Machine-learning estimates for known or invented materials (not simulated directly):

At the ML-r2SCAN on a learned potential's paths level, oxygen vacancy (v_O) diffusion in monoclinic Ba2 In2 O9 Te1 (P2, #3) (ion charge: -2, path: the easiest) shows a migration barrier of 0.94 eV. According to ML-r2SCAN with HSE06 band edges, PdPb2 on GaN(0001) (remark: this method failed a lab check) has an electron barrier of 0.75 eV. At the ML-RPBE level, hexagonal Os1 Zn3(11-20) (P6_3/mmc, #194) shows an adsorption energy of H by RPBE of -0.39 eV. According to ML-r²SCAN, Tl2Te (Fm-3m) has a formation energy of -0.32 eV per atom. At the ML-r2SCAN+rVV10 level, the (010) surface of TlMn3AuTe4 (Ima2) shows a surface energy of 0.28 J/m². According to ML-r²SCAN, Y2Ga2Cu4SiGe3 (P312) has a plasma frequency of 3.77 eV. According to ML-r²SCAN, orthorhombic Nb1 Ta4 W3 (Pmmm, #47) has a bulk modulus of 238 GPa. According to ML-r²SCAN, the (101) surface of SmRuB2 (Pnma) has a work function of 2.34 eV. According to ML-r2SCAN with HSE06's shift, a-Pb0.41Bi0.36W0.23O1.64 (remark: a learned potential made the glass; this method failed a lab check) has a predicted Tauc gap of 3.32 eV. According to ML-r²SCAN, trigonal As1 Ca1 Li1 (P-3m1, #164) (temperature: 300) has a mean lattice thermal conductivity with one isotope of each element at 300 K by the Boltzmann equation in r2SCAN of 4.4 W/(m K). At the ML-r2SCAN+rVV10 with HSE06 band edges level, a PrOI (001)/BaZnOS (010) stack (remark: 4f levels left out) shows a valence offset (film less substrate) of -0.81 eV. According to ML-GGA-PBEsol, Ba7La6Zn16Au18Te13 (Imm2) has a formation energy of -0.79 eV per atom. According to ML-r2SCAN+U, trigonal Ba1 N1 O4 P1 Si1 (P3_221, #154) (temp. 300 K) has an isotopically pure lattice thermal conductivity of 2.98 W/(m K). According to ML-r²SCAN, orthorhombic Co1 Ga2 Mg4 Pd8 Y1 (Pmmm, #47) has a plasma frequency of 3.80 eV. According to ML-HSE, In2Bi3Br2Cl7O3 (Pnma) has an electronic permittivity of 4.19. At the ML-HSE06 + SOC level, GaAs0.5Sb0.5/AlAs0.5Sb0.5 on GaAs(001) (remark: this method failed a lab check) shows a hole barrier from the first layer into the second of 0.46 eV.